Neural-network predictions for possibly hypothetical materials (not first-principles results)

intermetallic Ta2WAu (space group Cmme, no. 67), Ta vacancy hopping, path: the easiest; ML-r2SCAN on a learned potential's paths; migration barrier 1.45 eV
a-Te54Sb32Se14; ML-r2SCAN with HSE06's shift (remark: a learned potential made the glass; this method failed a lab check); estimated Tauc band gap 0.68 eV
pyrochlore Sn2Sm2O7; ML-r2SCAN+rVV10; heat of formation -2.90 eV/atom
intermetallic In6CuCd5 (space group Immm, no. 71); ML-r2SCAN; heat of formation 0.04 eV/atom
lithium magnesium zinc arsenide Li5MgZnAs3 (space group P63mc, no. 186); ML-r2SCAN; ε(0) 16.1
Li8SiPd2O8 (space group P-1, no. 2), (001)-oriented surface; ML-r2SCAN; VBM depth below vacuum 4.10 eV
ZrO2/crystalline Ir3NbN4 interface, interfacial oxygen 2 nm⁻²; ML-r2SCAN (remark: a learned potential made the glass); unrelaxed Wad 3.34 J/m^2
HfSe4Au4 (space group I4/mmm, no. 139); ML-r2SCAN; K0 54 GPa
barium copper iron oxide Ba2CuFe2O6 (space group I4/mmm, no. 139); ML-HSE06; clamped-ion dielectric permittivity ε(∞) 4.87
a-CaO-Nb2O5 (29.9 mol% Nb2O5, balance CaO); ML-r2SCAN (remark: a learned potential made the glass); static dielectric constant 16.9
lithium indium sulfide LiInS2 (space group I-42d, no. 122); ML-r2SCAN and r2SCAN+rVV10; ε(0) 7.5
a-Ga56Si36Te8; ML-r2SCAN+D3 (remark: a learned potential made the glass); energy of formation (E_form) -0.34 eV/atom
Mg3(PO4)2 (space group P21/c), (111) surface; ML-r2SCAN; surface energy per unit area 0.80 J/m^2
Mn4V4Cr4TeRu3 (space group P1), (-111) surface; ML-BEEF-vdW, on RPBE's structures; BEEF-vdW adsorption energy of CO -1.97 eV
KAl3Si2 (space group C2/m); ML-r2SCAN; K0 47.8 GPa
intermetallic Mg2Cu3Ga (space group P63/mmc, no. 194), (11-20)-oriented surface; ML-r2SCAN; surface energy per unit area 1.40 J/m^2
Co2Sr3O5Cl2 (space group Pnma, no. 62); ML-r2SCAN; electron effective mass m* 9.0 m_0
indium gallium telluride InGaTe3 (space group Cc, no. 9); ML-HSEsol (remark: without LO-TO splitting); highest optical phonon frequency at Γ 228 cm⁻¹
Ta2TeS3 (space group Imm2); ML-r2SCAN+rVV10; ωp 2.39 eV
Ba5Si2P6 (space group Pbam); ML-r2SCAN+rVV10; electron effective mass m* 0.41 m_0
potassium lead hafnium oxide K2PbHf2O6 (space group P21, no. 4); ML-r2SCAN; heat of formation -2.79 eV/atom
MgMnTe2 (space group R3m), neutral Te vacancy, Te-rich; ML-r2SCAN+rVV10; defect formation energy 3.80 eV
lithium actinium niobium oxide LiAc2NbO6 (space group P21/c, no. 14); ML-r2SCAN; K0 111 GPa
rhenium ruthenium osmium boride Re3Ru2OsB9 (space group P3m1, no. 156), (11-21)-oriented surface; ML-r2SCAN; surface energy per unit area 3.16 J/m^2
YPt3/Cd2SeTe(110) Schottky contact; ML-r2SCAN; interfacial energy 0.41 J/m^2
antiperovskite SnLa3C, (100)-oriented surface; ML-r2SCAN; surface energy per unit area 0.73 J/m^2
rubidium sodium chromium oxide RbNa2CrO2 (space group I4mm, no. 107); ML-r2SCAN; electron effective mass m* 0.88 m_0
BL Ta2GaSe2; ML-r2SCAN+rVV10 (remark: this method failed a lab check); work of adhesion 0.387 J/m^2
Ba9Ag2Hg3Po4Pt2 (space group R3m, no. 160); ML-r2SCAN+rVV10; K0 31.3 GPa
rhombohedral Bi2Te2Se(0001) on top of hexagonal MoS2(0001), lattice match 2; ML-r2SCAN+rVV10 (remark: this method failed a lab check); interfacial work of separation 0.26 J/m^2
bismuth selenide Bi6Se (space group R-3m, no. 166); ML-r2SCAN; estimated band-gap energy 0.00 eV
dysprosium nickel germanide DyNi4Ge2 (space group P42/mnm, no. 136); ML-r2SCAN, quasi-harmonic to first order; average linear CTE at room temperature (r2SCAN) 11.6 10⁻⁶/K